These calculated values have been blurred a little, so none is exact

| formula | space group | system | method | remark | result |
|---|---|---|---|---|---|
| θ-Al2O3 | - | O monovacancy paired with a vacancy left by a missing Al atom at nearest-neighbour distance | approximate HSE06 | - | energy lowering upon pairing, v_Al(-1) + v_O(+2) → v_Al–v_O(+1) 3.12 eV |
| zinc-blende ZnSe | F-43m | N on Se's site next to N on Se's site | approximate HSE06 | the host may rearrange around N_Se–N_Se(+2) | binding energy of the complex formed via N_Se(-1) + N_Se(-1) + 4 h⁺ → N_Se–N_Se(+2) 3.16 eV |
| monoclinic HfO2 | - | nearest-neighbor pair of Nb on the Hf site and substitutional N on the O sublattice | approximate HSE06 | - | neutral binding energy 3.37 eV |
| Hf0.5Zr0.5O2 in hafnia's polar orthorhombic form, with Hf and Zr in alternate (001) planes | - | F substituting for O next to Si on the Hf sublattice | approximate HSE06 | some electrons of F_O–Si_Hf(-2) may be the host's own; some electrons of Si_Hf(-2) may be the host's own | binding energy (positive if they attract) (F_O(0) + Si_Hf(-2) → F_O–Si_Hf(-2)) 0.85 eV |
| wurtzite GaN | - | first-neighbour pair formed by a single S atom replacing N and C substituting for Ga | approximate HSE06 | - | fixed-charge binding energy for C_Ga(+1) + S_N(+1) + e⁻ → C_Ga–S_N(+1) 1.27 eV |
| β-Si3N4 | P63/m | one C atom in place of a host N atom immediately neighbouring Ti on the Si sublattice | approximate HSE06 | - | energy gain upon C_N(-1) + Ti_Si(-1) → C_N–Ti_Si(-2) -0.83 eV |
| rutile SnO2 | P42/mnm | nearest-neighbour pair of interstitial H and one In atom in place of a host Sn atom | approximate HSE06 | - | binding energy evaluated at the conduction band's bottom 0.86 eV |
| rutile TiO2 | - | nearest-neighbor pair of a missing titanium atom and the oxygen vacancy | approximate HSE06 | sensitive to the host's soft mode | stabilization energy of the pair in v_O(+2) + v_Ti(-4) → v_O–v_Ti(-2) 1.04 eV |
| quartz-type GeO2 | - | Hf at a site normally held by Ge next to P at a site normally held by Ge | approximate HSE06 | - | binding energy (positive if they attract) (Fermi level at mid-gap) 0.05 eV |
| 4H-SiC | - | interstitial C atom next to the B-on-Si substitution | approximate HSE06 | - | E_B (neutral) 4.4 eV |
| diamond | - | 1NN complex of the C monovacancy with the As-on-C substitution | approximate HSE06 | - | charge-conserving binding energy for As_C(+1) + v_C(-2) → As_C–v_C(-1) 10.99 eV |
| hafnon, HfSiO4 | - | 1NN complex of substitutional N on the O site with Si occupying one Hf site | approximate HSE06 | - | binding energy for all-neutral constituents 0.42 eV |
| β-Ga2O3 | - | one Be atom in place of a host Ga atom adjacent to Hf occupying one Ga site | approximate HSE06 | - | binding energy (positive if they attract) (Be_Ga(-1) + Hf_Ga(+1) → Be_Ga–Hf_Ga(0)) 0.49 eV |
| rhombohedral LaAlO3 | - | vacancy of La next to a vacancy of O | approximate HSE06 | - | binding energy, neutral complex from neutral partners 6.96 eV |
| wurtzite ZnO | P63mc | N_O-Li_i complex | approximate HSE06 | - | energy gain upon N_O(0) + Li_i(+1) → N_O–Li_i(+1) -0.09 eV |